Learned estimates of DFT results:

Within ML-r²SCAN+rVV10, BL CrP2S7 (remark: this method failed a lab check) is found to have an interlayer separation energy of 0.222 J/m2.
bilayer HfNI was studied in ML-r²SCAN+rVV10 (remark: this method failed a lab check), where its interlayer separation energy equals 0.277 J/m2.